Machine-learning estimates, not calculations

Formula  Theory  Remark  Result
WC(101̄1)/RbNdSe₂(0001) interface  estimated r2SCAN+rVV10  this method failed a lab check: work of separation  separation work 0.38 J m-2
t-HfO₂(001)/K₂PtS₂(011) interface  estimated r2SCAN+rVV10  -  separation work 0.49 J m-2
Fm-3m NaH(100) on I41/a SrWO4(001)  estimated r2SCAN+rVV10  -  separation work 0.38 J m-2
Fm-3m Cs2ZrCl6(110) on Fd-3m Bi2Sn2O7(110)  estimated r2SCAN+rVV10  -  separation work 0.39 J m-2
R-3m Bi(0001) on Cmcm ZrTe5(010)  estimated r2SCAN+rVV10  -  separation work 0.31 J m-2
Nb₃B₄(001)/LaZn(110) interface  estimated r2SCAN+rVV10  -  separation work 3.25 J m-2
PdAs₂(111)/TeO₃(0001) interface  estimated r2SCAN+rVV10  this method failed a lab check: work of separation  separation work 2.3 J m-2
NbAu₂(112̄0)/AuZn(111) interface  estimated r2SCAN+rVV10  -  separation work 2.74 J m-2
P4/nmm TaMoN(001) on Im-3m Li(100)  estimated r2SCAN+rVV10  -  separation work 1.55 J m-2
TiAl(101) on CoSi2(111) (fluorite structure)  estimated r2SCAN+rVV10  this method has passed no lab check, and failed one on pairs that react  ideal work of separation (W_sep) 3.48 J m-2
rhombohedral MoS₂(0001)/TiO₂(101) (P4₂/mnm) interface  estimated r2SCAN+rVV10  -  separation work 0.36 J m-2
Pm-3m Ti3AlC(100) on Fm-3m CoSi2(110)  estimated r2SCAN+rVV10  -  separation work 3.38 J m-2
Ta₄N₅(100)/TaAs(101) interface  estimated r2SCAN+rVV10  -  separation work 2.4 J m-2
Th(111)/Y₂C(0001) interface  estimated r2SCAN+rVV10  -  separation work 1.88 J m-2
Pnma LaAsTe(100) on I-42d MgGeP2(110)  estimated r2SCAN+rVV10  -  separation work 0.83 J m-2
Fm-3m Co2FeAl(111) on Immm Nb3B4(001)  estimated r2SCAN+rVV10  -  separation work 5.19 J m-2
SiGe(110)/OsSb₂(110) interface  estimated r2SCAN+rVV10  -  separation work 1.59 J m-2
Pn-3m Ag2O(110) on Fm-3m K2PtCl6(110)  estimated r2SCAN+rVV10  -  separation work 0.61 J m-2
ErSb(100)/SrMg₂N₂(0001) interface  estimated r2SCAN+rVV10  this method failed a lab check: work of separation  separation work 0.9 J m-2
Mg(0001) on a rock salt-type LiCl(001) substrate  estimated r2SCAN+rVV10  this method failed a lab check: a work of adhesion's change between two substrates  ideal work of separation (W_sep) 0.19 J m-2
Pm-3m SrTiO3(110) on Fm-3m PbTe(100)  estimated r2SCAN+rVV10  -  separation work 0.57 J m-2
NbC(100)/t-HfO₂(001) interface  estimated r2SCAN+rVV10  this method failed a lab check: work of separation  separation work 1.57 J m-2
R-3m Ti5Al2C3(0001) on Cmcm ZrTe5(010)  estimated r2SCAN+rVV10  -  separation work 2.32 J m-2
Na(110)/SrGa₄(103) interface  estimated r2SCAN+rVV10  -  separation work 0.93 J m-2
SrIn₂P₂(0001)/SrWO₄(101) interface  estimated r2SCAN+rVV10  -  separation work 0.63 J m-2
monoclinic MoTe₂(001)/Er(0001) interface  estimated r2SCAN+rVV10  -  separation work 2.22 J m-2
Fm-3m HfO2(111) on P-3m1 Nd2O2Se(0001)  estimated r2SCAN+rVV10  -  separation work 1.27 J m-2
Ta₂N(0001)/zinc-blende BN(111)A interface  estimated r2SCAN+rVV10  this method failed a lab check: work of separation  separation work 5.03 J m-2
Mg₃Sb₂(0001)/hexagonal ZnS(0001)B interface  estimated r2SCAN+rVV10  -  separation work 1.24 J m-2
Yb(111)/SrPo(100) interface  estimated r2SCAN+rVV10  this method failed a lab check: work of separation  separation work 0.79 J m-2
TaSb₂(001)/AgCuS(100) interface  estimated r2SCAN+rVV10  this method failed a lab check: work of separation  separation work 1.93 J m-2
Fd-3m LaRh2(110) on P63mc ZnO(11-20)  estimated r2SCAN+rVV10  this method failed a lab check: work of separation  separation work 2.31 J m-2